Estimates, from a fitted model

Columns: ML-estimated high-frequency dielectric constant; ML-estimated dielectric constant; ML-estimated bulk modulus [GPa]
Al0.85Ga0.15As, 8.5, 11, 74
V2S5, 9.8, 10, 40.8
Ca2VO4, 4.87, 36, 145
MoCl6, 4.67, 6.2, 11.3
Rb2MnP4O12, 2.45, 6.1, 42.0
ScMnF4, 2.34, 8, 86
Pr0.95Y0.05AsTe, 17.4, 24, 69
K3HSe, 3.34, 8, 19.0
GaInTe3, 9.1, 14, 27.8
Al0.036B0.084Ga0.38In0.5P (space group F-43m), 9.3, 13, 82
Ba2CuS3, 5.7, 13, 50
Eu7NbS12, 8.2, 18, 74
Sn5Br11, 5.4, 28, 19.6
KO2F3, 2.43, 5.4, 12.6
NaVGeO5, 3.86, 15, 82
ScBr3, 3.78, 7.3, 15.5
NiTiH6, 8.9, 17, 69
Sb1.94Cr0.06Te3, 46.2, 180, 35.3
SnIN, 6.1, 13, 35.4
La0.1Bi1.9Te3, 33.2, 120, 35.4
Nd3SbO7, 4.08, 22, 149
KYInF7, 2.14, 8, 49.5
HClO4, 2.32, 4.8, 12.3
SiV4S8 (space group F-43m, cubic), 11.3, 13, 88